# Approximate values from a learned model for materials that may not exist (not first-principles results)

compound; symmetry; system; method; remark; result
orthorhombic SrEr2CoO5; Immm; -; ML-r2SCAN+U; -; effective mass of electrons 0.86 mₑ
amorphous Pr2Hf2O7 on SiGe3; -; -; ML-r2SCAN with hybrid band edges; "a learned potential made the glass; this method failed a lab check; 4f levels left out"; conduction band offset (Pr2Hf2O7 relative to SiGe3) 2.49 eV
monoclinic Sr6Cd9As6O38; P2_1/c; V(As)^× defect, under arsenic-rich conditions; ML-r2SCAN meta-GGA; -; formation energy 7.75 eV
AgInTe2; I-42d; Al on In's site; ML-DD-RSH-CAM; further charges may be stable; ε(0/+1) − E_v 0.01 eV
Be4Te3Se; P-4m2; Li on Be's site; an ML model of the study of a defect (r2SCAN, against HSE06's band edges, with one trapped carrier's self-interaction removed); further charges may be stable; defect formation energy at mid-gap under the most favorable growth conditions -0.07 eV
monoclinic Eu3TiAs6Rh7; Pm; -; ML-GGA-PBEsol; -; intrinsic resistivity at 300 K 105 μΩ-cm
orthorhombic Sr6Mg4Sc5In15(100) surface; Pbcn; -; ML-RPBE; -; DFT (RPBE) adsorption energy for C* 2.45 eV
amorphous Al69Si16Ti15 oxide; -; -; an ML model of a learned potential; -; mass per unit volume 2.96 g/cc
AgMg2AlS4; I-42m; -; ML-r2SCAN meta-GGA; -; predicted band gap E_g 3.03 eV
CaMg2Cu11Ni4Ir; R3; -; ML-r2SCAN meta-GGA; -; predicted band gap E_g 0.00 eV
monoclinic K3Si5As3IrAu; Pc; -; ML-r2SCAN meta-GGA; -; clamped-ion permittivity ε_∞ computed with the r2SCAN functional 9.8
monoclinic BaTmCuS3(10-1) surface; P2_1/m; -; ML-r2SCAN meta-GGA; -; surface energy 0.57 J/m2
cubic Ti12Ta12N5(110) surface; F-43m; -; ML-GGA-PBEsol; -; surface energy 2.53 J/m2
cubic CaLa3P4; Pm-3m; V(La)^× defect, under lanthanum-rich conditions; ML-r2SCAN meta-GGA; -; formation energy 6.96 eV
glassy germanium-arsenic-sulfur (14 at.% Ge, 6 at.% As and 80 at.% S); -; -; ML-r2SCAN+rVV10; a learned potential made the glass; modulus of elasticity 11.2 GPa
glassy Al28Mg7.7Si4.9O59.4; -; -; ML-r2SCAN with HSE06's shift; "a learned potential made the glass; this method failed a lab check"; predicted band gap energy by the Tauc method 5.44 eV